formula; space group; functional; remark; result
K2MnAgH6 (potassium manganese silver hydride); Fm-3m; ML-r2SCAN; -; predicted band gap 0.00 eV
intermetallic YNiZn; P-62m; ML-r2SCAN; -; energy of formation -0.42 eV/atom
(1 0 1)-oriented intermetallic CoPt surface; P4/mmm; ML-r2SCAN; -; work function 5.07 eV
SnZnOx glass (Sn:Zn = 85:15); -; ML-r2SCAN; a learned potential made the glass; static dielectric constant 14.7
Ba3Nb2O8(0001) [R-3m]/Cu(111) [Fm-3m] junction, fit 3; -; ML-r²SCAN+rVV10; this method failed a lab check; work of separation 0.56 J/m²
Ba4Bi2As (barium bismuth arsenide); C2/m; ML-r²SCAN+rVV10; -; predicted band gap 0.00 eV
Ge0.86Pb0.14O1.86 glass; -; ML-r²SCAN+rVV10; a learned potential made the glass; Young's modulus 43.3 GPa
a-In0.7Ga0.3O1.5/4H-SiC interface; -; ML-r²SCAN with hybrid band edges; "a learned potential made the glass; this method failed a lab check"; electron barrier -1.85 eV
Sr8ScGa3Ge4O24; Fm-3m; ML-r2SCAN; -; predicted band gap 0.00 eV
CrNp6I12 (chromium neptunium iodide); R-3; ML-r²SCAN+rVV10; -; mean electron mass 5.1 m_e
La3NTe; P63/mmc; ML-r2SCAN; -; mean linear thermal expansion at 300 K 11.8 ppm/K
amorphous Si25S53Se22; -; ML-r²SCAN+D3; a learned potential made the glass; formation energy -0.42 eV/atom
TiSi/a-HfO2; -; ML-r2SCAN; a learned potential made the glass; unrelaxed work of separation 2.34 J/m²
a-Hf0.7Sn0.3O2/GaSb interface; -; ML-r²SCAN with hybrid band edges; "a learned potential made the glass; this method failed a lab check"; electron barrier 1.14 eV
amorphous Si85Ge10Te5 oxide; -; ML-r2SCAN; a learned potential made the glass; static dielectric constant 4.19
LaBaAsTe; R3m; ML-r²SCAN+rVV10; without LO-TO splitting; top optical phonon 154 cm-1